Task: estimate the ML-r2SCAN with HSE06's shift result for amorphous Al45Y33Zr22 oxide (remark: a learned potential made the glass; this method failed a lab check).
Answer: estimated Tauc gap 5.53 eV

Task: estimate the ML-r2SCAN result for Sr2Ge3Pt3O12 (space group No. 2).
Answer: static dielectric constant 10.8

Q: What does ML-r2SCAN give for ZrZnF6 (space group No. 148)?
A: The electronic permittivity is 2.23.

Task: estimate the ML-r2SCAN+rVV10 result for RuAl(110) on V2C(110) (ζ-Fe2N structure) (remark: this method failed a lab check).
Answer: work of separation 4.29 J/m²

Q: What does an ML model of the study of a defect (r2SCAN, against HSE06's band edges) give for Cu_{i} in GaBe2PN4 (space group No. 31) (remark: further charges may be stable)?
A: The defect's formation energy in mid-gap, under the growth that favours it is 6.03 eV.

Task: estimate the ML-HSE06 result for Li on Hg's site in MgHgCd2Se4 (space group I-42m) (remark: further charges may be stable).
Answer: transition level above valence band (+1/0) 0.08 eV

Q: What does ML-r2SCAN give for Sn2Sc2O7 (space group No. 59)?
A: The static dielectric constant is 22.8.

Task: estimate the ML-r2SCAN result for the (011) surface of AgAu3Sn2 (space group Cmcm).
Answer: work function 4.50 eV

Task: estimate the ML-r2SCAN+U result for V_{O}[0] in ZnLa2O4 (space group No. 64) (O-rich).
Answer: formation energy 4.92 eV

Task: estimate the ML-r2SCAN result for Ir3CoO7 (space group No. 2).
Answer: bulk modulus 226 GPa

Q: What does ML-r2SCAN give for OsRe3SrSi2 (space group No. 38)?
A: The estimated band gap is 0.00 eV.

Task: estimate the ML-r2SCAN+rVV10 result for a tetragonal HfSiS(001)/cubic KTaO3(110) junction, lattice match 2 (remark: this method failed a lab check).
Answer: work of separation 0.43 J/m²

Task: estimate the ML-r2SCAN with HSE06 band edges result for V_{Na} in Na3BAs2 (space group No. 14) (remark: further charges may be stable).
Answer: transition level above valence band (0/-1) 0.28 eV

Task: estimate the ML-r2SCAN result for CrLaSi4 (space group No. 62).
Answer: phonon-limited resistivity at 300 K 91 μΩ cm

Task: estimate the ML model of a learned potential result for melt-quenched amorphous 79.3SiO2·14.9Al2O3·5.7MgO.
Answer: density 2.33 g/cm³

Q: What does ML-HSE06 with spin–orbit coupling give for InAs0.125P0.875/CdS0.75Se0.125Te0.125 on GaAs(110) (remark: this method failed a lab check)?
A: The hole barrier from the first layer into the second is 0.52 eV.

Q: What does ML-r2SCAN give for WGa3N5(100) (space group No. 7) (from the bulk band edges)?
A: The ionization energy is 5.63 eV.

Task: estimate the ML-r2SCAN+rVV10 with HSE06 band edges result for Pd(111) on top of NaCl(001) (rock salt structure).
Answer: electron barrier 3.19 eV

Q: What does ML-r2SCAN give for CuKO (space group No. 139) (at 300 K)?
A: The isotopically pure lattice thermal conductivity is 2.99 W/(m K).

Task: estimate the ML-r2SCAN+rVV10 result for AgIn2AsSe2 (space group I-4m2).
Answer: mean lattice thermal conductivity with one isotope of each element at 300 K by the Boltzmann equation in r2SCAN 1.29 W/(m K)

Q: What does ML-r2SCAN+U+rVV10 give for ZrNi7O16 (space group No. 164)?
A: The bulk modulus is 82 GPa.

Task: estimate the ML-r2SCAN+U result for Nb and Mg on each other's sites in Nb2MgBa3O9 (space group No. 164) (charge: 0).
Answer: energy to exchange two nearby atoms 1.52 eV

Task: estimate the ML-r2SCAN+rVV10 result for IrSr3Ba(101) (space group No. 63).
Answer: surface energy 0.41 J/m²

Task: estimate the ML-r2SCAN+rVV10 result for Au(111) on Ti-ended Ti5Si3(10−11) (Mn5Si3 structure) (remark: this method failed a lab check).
Answer: work of separation 3.35 J/m²